Estimates for ideal, clean interfaces

1. tetragonal ZrH<sub>2</sub> (101)/cubic NdMg<sub>2</sub> (110): ML-predicted r²SCAN+rVV10 work of separation per unit area 1.71 J m-2
2. TiSi<sub>2</sub> (010) [Fddd]/monoclinic Y<sub>2</sub>SiO<sub>5</sub> (11-1): ML-predicted r²SCAN+rVV10 (remark: this method failed a lab check: work of separation) work of separation per unit area 1.21 J m-2
3. hexagonal TiSe (10-10)/tetragonal Ba<sub>2</sub>Nb<sub>5</sub>O<sub>9</sub> (001): ML-predicted r²SCAN+rVV10 work of separation per unit area 0.82 J m-2
4. cubic RhSi (110)/tetragonal PdS (101): ML-predicted r²SCAN+rVV10 (remark: this method failed a lab check: work of separation) work of separation per unit area 1.9 J m-2
5. cubic Pd<sub>3</sub>Sn (110)/tetragonal AgGaS<sub>2</sub> (101): ML-predicted r²SCAN+rVV10 (remark: this method failed a lab check: work of separation) work of separation per unit area 1.65 J m-2
6. cubic La (100)/orthorhombic YGe<sub>3</sub> (010): ML-predicted r²SCAN+rVV10 work of separation per unit area 2.86 J m-2
7. Immm LiC(011) on P4/nmm Bi2OS2(001): ML-predicted r²SCAN+rVV10 work of separation per unit area 0.35 J m-2
8. Pm-3m ScRh3(100) on Fm-3m LiH(100): ML-predicted r²SCAN+rVV10 (remark: this method failed a lab check: work of separation) work of separation per unit area 2.77 J m-2
9. hexagonal SrAg<sub>5</sub> (10-10)/tetragonal MgH<sub>2</sub> (100): ML-predicted r²SCAN+rVV10 (remark: this method failed a lab check: work of separation) work of separation per unit area 0.86 J m-2
10. monoclinic Cu<sub>6</sub>Sn<sub>5</sub> (001)/trigonal Te (10-10): ML-predicted r²SCAN+rVV10 (remark: this method failed a lab check: work of separation) work of separation per unit area 1.02 J m-2
11. P63/mmc Ta4AlC3(0001) on P4/mbm YB4(100): ML-predicted r²SCAN+rVV10 work of separation per unit area 2.95 J m-2
12. hexagonal MoP (0001)/tetragonal CdAs<sub>2</sub> (100): ML-predicted r²SCAN+rVV10 (remark: this method failed a lab check: work of separation) work of separation per unit area 3.19 J m-2
13. tetragonal FePd (001)/tetragonal FePt (001): ML-predicted r²SCAN+rVV10 work of separation per unit area 6.07 J m-2
14. trigonal InSiTe<sub>3</sub> (0001)/cubic K<sub>2</sub>S (111): ML-predicted r²SCAN+rVV10 work of separation per unit area 0.28 J m-2
15. orthorhombic Y<sub>3</sub>Ge<sub>5</sub> (011)/cubic Co<sub>3</sub>O<sub>4</sub> (100): ML-predicted r²SCAN+rVV10 (remark: this method failed a lab check: work of separation) work of separation per unit area 3.86 J m-2
16. I4/mmm MoSi2(001) on P4/nmm BiOCl(001): ML-predicted r²SCAN+rVV10 (remark: this method failed a lab check: work of separation) work of separation per unit area 0.43 J m-2